rhombohedral ErMg3Sb2 (R3m, #160) by ML-r2SCAN+rVV10 -> Young's modulus 63 GPa
orthorhombic MgPt5 (Cmmm, #65) by ML-r2SCAN meta-GGA -> states at the Fermi level 0.83 per eV per atom
P-6m2 NbN(10-10) on Pm-3m KNiF3(100) by ML-r2SCAN+rVV10 -> interface dipole 0.07 eV
triclinic Na3Y2V2GaAs4O21 (P-1, #2) by ML-r2SCAN and HSE06 -> refractive index 1.79